# Surrogate-model predictions for real and hypothetical materials (not calculations)

When Sr8Pd5 [Pm-3m] is calculated with ML-r²SCAN, the volumetric mass density is 4.90 g/cm^3. When MgBe5Si6P12 [Pc] is calculated with ML-HSEsol, the volumetric mass density is 2.42 g/cm^3. We ran ML-r2SCAN+rVV10 on Sc3Pd2 [P-3m1] and found that its volumetric mass density is 5.82 g/cm^3. We ran ML-r2SCAN+rVV10 on Ag2GeMo2S3 [Pm] and found that its volumetric mass density is 6.68 g/cm^3. When Sc7GaGe16O44 [P1] is calculated with ML-r2SCANh, the volumetric mass density is 4.57 g/cm^3. When HfMnGe2 [Pbam] is calculated with ML-r²SCAN, the volumetric mass density is 9.8 g/cm^3. We ran ML-HSE06+D3 on LiNO3 [R3c] and found that its volumetric mass density is 2.26 g/cm^3. We ran ML-r2SCAN+U on Ca2Nd2VCoO4 [Pc] and found that its volumetric mass density is 5.69 g/cm^3. We ran ML-HSE06 on In8Te12S3 [Pmn21] and found that its volumetric mass density is 5.28 g/cm^3. When tungsten diboride (WB2) [I41/amd] is calculated with ML-r²SCAN, the volumetric mass density is 12.5 g/cm^3. We ran ML-r2SCAN+rVV10 on CoRuO5 [P21212] and found that its volumetric mass density is 5.03 g/cm^3. When Tl3OCl [P63/mmc] is calculated with ML-r2SCAN+rVV10, the volumetric mass density is 8.62 g/cm^3.